Calculated results with some random noise added

monoclinic HfO2, C on O's site next to S on O's site
functional: approximate HSE06
remark: C_O–S_O(+4) may not be converged; a level of C_O–S_O may be missing
(+4/+2) level measured from the valence band maximum: 1.67 eV

monoclinic ZrO2 (space group P21/c), Ge on Zr's site next to Sr on Zr's site
functional: approximate HSE06
binding energy for Ge_Zr(0) + Sr_Zr(-2) → Ge_Zr–Sr_Zr(-2): 0.26 eV